Learned estimates of DFT results.

TaCuNi [P-6m2] was studied in ML-r²SCAN, where its absorption cross section per unit volume of a small sphere in water from 700 to 1350 nm equals 5.3 μm²/μm³.
BaPdSn2 [R-3m] was studied in ML-r²SCAN, where its absorption cross section per unit volume of a small sphere in water from 700 to 1350 nm equals 8.3 μm²/μm³.
AgBi [Pm-3m] was studied in ML-r²SCAN+rVV10, where its absorption cross section per unit volume of a small sphere in water from 700 to 1350 nm equals 4.3 μm²/μm³.
Within ML-r²SCAN, W3Ni [Cmmm] is found to have an absorption cross section per unit volume of a small sphere in water from 700 to 1350 nm of 3.6 μm²/μm³.
ZrZn3Ga3 [R-3m] was studied in ML-r²SCAN, where its absorption cross section per unit volume of a small sphere in water from 700 to 1350 nm equals 5.6 μm²/μm³.
Ba4Mg2Zn8Ni5Ir10 [P-6m2] was studied in ML-r²SCAN, where its absorption cross section per unit volume of a small sphere in water from 700 to 1350 nm equals 4.6 μm²/μm³.
Hf4Zr2CdGaN2 [P4/mmm] was studied in ML-r²SCAN, where its absorption cross section per unit volume of a small sphere in water from 700 to 1350 nm equals 5.0 μm²/μm³.
Sr6Zr6In9SiSn14 [P21/m] was studied in ML-r²SCAN, where its absorption cross section per unit volume of a small sphere in water from 700 to 1350 nm equals 4.3 μm²/μm³.